Estimates, from a fitted model

# ML-estimated elastic constant C11 [GPa]; ML-estimated Vickers hardness H_V [GPa]; ML-estimated maximum zone-centre phonon frequency [cm⁻¹]; ML-estimated bulk modulus [GPa]
ZnFe | 160 2.13 240 119
Ba$_2$InNa$_2$PSb$_2$ | 58 2.46 250 31.4